Surrogate-model predictions

| crystal | case | functional | binding energy (neutral defects, isolated defects minus complex) [eV] |
|---|---|---|---|
| α-quartz SiO$_{2}$ | N–Si complex (N$_\text{O}$–Si$_\text{O}$) | surrogate HSE06 | 2.36 |